Machine-learning estimates, not calculations

Pb(100) (Fm-3m) deposited on Na2Te(111) (Fm-3m) by ML-estimated r2SCAN+rVV10 (remark: this method failed a lab check: work of separation) → work of separation 0.32 J m⁻²
Al(110) (Fm-3m) deposited on WP2(111) (Cmc2_1) by ML-estimated r2SCAN+rVV10 → work of separation 2.28 J m⁻²
Ag3AsS3(11-20) (R3c) deposited on LaP(100) (Fm-3m) by ML-estimated r2SCAN+rVV10 → work of separation 1.02 J m⁻²
V3Sb(100) (Pm-3n) deposited on Pd4S(001) (P-42_1c) by ML-estimated r2SCAN+rVV10 → work of separation 4.26 J m⁻²
Co2MnGe(100) (Fm-3m) deposited on Pt3Ge(101) (I4/mcm) by ML-estimated r2SCAN+rVV10 → work of separation 3.89 J m⁻²
Immm CsO(011) on I-42d ZnGeP2(101) by ML-estimated r2SCAN+rVV10 → work of separation 0.53 J m⁻²
V2C(110) (Pbcn) deposited on Ca(111) (Fm-3m) by ML-estimated r2SCAN+rVV10 → work of separation 2.37 J m⁻²
YbPd(110) (Pm-3m) deposited on TiSb2(110) (I4/mcm) by ML-estimated r2SCAN+rVV10 → work of separation 2.08 J m⁻²
TiP2S6(100) (Fdd2) deposited on Cu2ZnSnS4(100) (I-4) by ML-estimated r2SCAN+rVV10 → work of separation 0.62 J m⁻²
La10Si8O3(10-10) (P6/mmm) deposited on Ru(10-10) (P6_3/mmc) by ML-estimated r2SCAN+rVV10 → work of separation 3.87 J m⁻²
film of RuAl(110) on V-terminated A15-type V3Si(001) by ML-estimated r2SCAN+rVV10 (remark: this method has passed no lab check, and failed one on pairs that react) → work of separation 4.21 J m⁻²
YInO3(10-10) (P6_3cm) deposited on CuCrO2(1-102) (R-3m) by ML-estimated r2SCAN+rVV10 → work of separation 1.35 J m⁻²